Estimated by a model fitted to DFT

[ML-r2SCAN+rVV10] Pr2O2Te(101) with a WSi2(001) overlayer (remark: this method failed a lab check: work of separation): work of separation = 1.11 J/m²
[ML-r2SCAN+rVV10] YbHg(100) with a Re(10-10) overlayer: work of separation = 2.86 J/m²
[ML-r2SCAN+rVV10] V5Si3(100) with a ZrGe(001) overlayer: work of separation = 3.5 J/m²
[ML-r2SCAN+rVV10] CdTe(110) with a Bi2O2Se(101) overlayer: work of separation = 0.26 J/m²
[ML-r2SCAN+rVV10] Sr2Ge(100) with a MgBe2N2(0001) overlayer: work of separation = 0.52 J/m²
[ML-r2SCAN+rVV10] Fm-3m Ac(111) on Fm-3m La(111): work of separation = 1.59 J/m²
[ML-r2SCAN+rVV10] cubic C(111) with a Na3As(0001) overlayer: work of separation = 1.2 J/m²
[ML-r2SCAN+rVV10] SrZn2As2(10-11) with a NiB(010) overlayer (remark: this method failed a lab check: work of separation): work of separation = 1.07 J/m²
[ML-r2SCAN+rVV10] δ-NbN(100) with an YNi2(100) overlayer: work of separation = 2.46 J/m²
[ML-r2SCAN+rVV10] Ag(001) bonded to Y2O3(110) (bixbyite type) (remark: this method failed a lab check: a work of adhesion's change between two substrates): work of separation = 0.87 J/m²
[ML-r2SCAN+rVV10] R-3m CsICl2(01-12) on P63/mmc MoS2(0001): work of separation = 0.2 J/m²
[ML-r2SCAN+rVV10] LiI(100) with a V2AlC(0001) overlayer (remark: this method failed a lab check: work of separation): work of separation = 0.96 J/m²
[ML-r2SCAN+rVV10] tetragonal GeO2(100) with a SrSn2As2(0001) overlayer (remark: this method failed a lab check: work of separation): work of separation = 0.3 J/m²
[ML-r2SCAN+rVV10] P63/mmc Hf(0001) on R-3m CaCN2(11-20) (remark: this method failed a lab check: work of separation): work of separation = 1.6 J/m²
[ML-r2SCAN+rVV10] Fm-3m CoSi2(110) on Pm-3m TmIn3(110): work of separation = 2.34 J/m²
[ML-r2SCAN+rVV10] Pm-3m KMgF3(100) on F-43m TmNiSb(100): work of separation = 0.74 J/m²